README: all listed values are machine-learned estimates of what the stated method would give and should not be cited as calculations or measurements. Some random noise has been added.

Next is one Li atom in an interstitial position at the interface between In and Si(110) (remark: an idealized interface), where ML-estimated r2SCAN puts the segregation energy (negative when the best interface site is more stable than a site inside the semiconductor) at -0.28 eV.
If ML-estimated r2SCAN is used for Pt at an interstitial site at the plane of contact between Os and Si(111) (remark: an idealized interface), the resulting interfacial segregation energy (energy at the preferred interface site, taking the semiconductor interior as zero) is about -1.12 eV.
ML-estimated r2SCAN puts the dopant segregation energy (positive if the dopant prefers the semiconductor interior to every interface site) for the B_Si substitutional defect at the Sr (fcc)/Si(111) interface (remark: an idealized interface) at -0.4 eV.
What does ML-estimated r2SCAN give for the interface segregation energy (lowest-energy interface site minus semiconductor bulk site) of substitutional Al at the plane of contact between Os (hcp) and Ge(111) (remark: an idealized interface)? about -1.30 eV.
